These calculated values have been blurred a little, so none is exact

Within approximate HSE, boron hopping between interstitial positions in TaLiO3 in #161 (rhombohedral, +3 charge state) is found to have a migration barrier (along [1 2 -1]) of 0.83 eV.
Within approximate HSE, the nitrogen-vacancy pair (N_O–Va_O) in m-HfO2 is found to have a binding energy (positive if they attract) (N_O(-1) + v_O(+2) → N_O–v_O(+1)) of 0.84 eV.
Within approximate HSE, the gallium-gallium pair (Ga_Al–Ga_Al) in 2H-AlN is found to have a binding energy (positive if they attract) (between neutral defects) of 0.31 eV.
Within approximate r²SCAN, vacancy-mediated titanium diffusion on the yttrium sublattice in YOF in #166 (rhombohedral, -2 charge state) (remark: In r2SCAN the search met a form with two or more host atoms on other elements' sites, 2.3 eV under the path's top; The lowest form's or the saddle's largest moves, in the smaller cell and then in HSE06, add up to over 0.8 Å, so HSE06's value is less sure) is found to have a migration barrier (within the (0 0 1) plane) of 3.4 eV.